Estimated by a model fitted to DFT

Fm-3m Pb(100) on I41md NbP(001) by surrogate r²SCAN+rVV10 -> work of separation W_sep 2.5 J m-2
hexagonal NbB2(10-11)/cubic YNiSb(100) interface by surrogate r²SCAN+rVV10 (remark: this method failed a lab check: work of separation) -> work of separation W_sep 2.4 J m-2
Im-3m Mo(110) on P63/mmc MnAs(10-10) by surrogate r²SCAN+rVV10 -> work of separation W_sep 2.9 J m-2
hexagonal MoC(10-10)/tetragonal W2B(101) interface by surrogate r²SCAN+rVV10 -> work of separation W_sep 5.4 J m-2
Pm-3m LaCd(111) on P63/mmc Ru(10-11) by surrogate r²SCAN+rVV10 -> work of separation W_sep 3.4 J m-2
I41/amd Zr9S2(001) on Fm-3m Pd(100) by surrogate r²SCAN+rVV10 -> work of separation W_sep 5.1 J m-2
cubic Co2MnSn(100)/orthorhombic ZrSi2(010) interface by surrogate r²SCAN+rVV10 -> work of separation W_sep 4.4 J m-2
CuZn(110)/MgF2(101) (rutile type) by surrogate r²SCAN+rVV10 (remark: this method failed a lab check: a work of adhesion's change between two substrates) -> work of separation W_sep 0.4 J m-2
tetragonal Ni3P(110)/hexagonal Ru(10-11) interface by surrogate r²SCAN+rVV10 -> work of separation W_sep 3.8 J m-2
monoclinic Ni3Sn4(001)/tetragonal WB(112) interface by surrogate r²SCAN+rVV10 -> work of separation W_sep 2.7 J m-2
P63/mmc Ru(10-10) on P63mc MoN(10-10) by surrogate r²SCAN+rVV10 -> work of separation W_sep 4.4 J m-2
rhombohedral PdCoO2(0001)/orthorhombic YGe(001) interface by surrogate r²SCAN+rVV10 -> work of separation W_sep 3.9 J m-2
hexagonal Cd(0001)/cubic CdTe(111)A interface by surrogate r²SCAN+rVV10 (remark: this method failed a lab check: work of separation) -> work of separation W_sep 0.5 J m-2
tetragonal Nb5Se4(110)/hexagonal Zr3Al3C5(0001) interface by surrogate r²SCAN+rVV10 -> work of separation W_sep 1.4 J m-2
tetragonal LaOBr(001)/cubic ScN(100) interface by surrogate r²SCAN+rVV10 -> work of separation W_sep 0.3 J m-2
I-42m V3S(110) on Pnnm RuSb2(101) by surrogate r²SCAN+rVV10 (remark: this method failed a lab check: work of separation) -> work of separation W_sep 2.4 J m-2